Estimates, from a fitted model

For each compound: ML-estimated Young modulus [GPa]; ML-estimated total thermal conductivity [W/(m K)]; ML-estimated enthalpy of formation from the elements [eV/atom]; ML-estimated atomic volume [Å³ per atom]
Au0.667Yb0.667Lu0.667Si2O5.95S1.05: 114, 3.7, -2.78, 14.3
F2Y: 98, 10, -3.74, 14.7
Tm2GaRh2: 106, 17, -0.92, 19.1
GeCl2: 22.8, 1.6, -0.91, 26
Fe3TaO7: 201, 4.8, -2.12, 11.3
Hf2.38Ni2Sn0.62: 182, 12, -0.57, 17.1
Zn0.7Mg0.3TiNi2Sb2: 138, 3.0, -0.53, 17.3
Ga4S3 (Pnnm, orthorhombic): 71, 1.9, -0.72, 21
LuNi0.9Co0.1Sb: 151, 3.0, -0.89, 20
Ti4V7InO27: 94, 2.8, -2.60, 14.6
Zr0.8Nb0.2C: 436, 30, -1.01, 12.7
Mn0.24GaCo2.76 (F-43m, cubic): 175, 18, -0.20, 11.9
Rh2SO6: 137, 7.8, -1.15, 11.2
Mg0.75Zn0.25: 64, 66, -0.07, 20
Sc0.47Yb1.53Si2O7: 194, 3.9, -3.50, 12.3
Nb0.108Ta0.432Fe0.37Al0.09: 253, 10, -0.19, 15.0
Co0.9Ni0.1 (Fm-3m): 219, 90, -0.02, 11.2
Ti3Si0.8Ge0.2C2: 329, 35, -0.90, 12.0
VBi2 (P63/mmc, hexagonal): 58, 5.6, -0.03, 24
Ta3Ti7C7N3: 486, 30, -1.21, 10.4
Yb2Gd2Lu2Si6O21 (C2/m, monoclinic): 180, 4.2, -3.53, 12.7
Hf0.6Mn0.4B2: 471, 38, -0.76, 9.0
Ta2SnC: 222, 31, -0.45, 15.4
TaSbIn2O8: 220, 10, -2.23, 12.0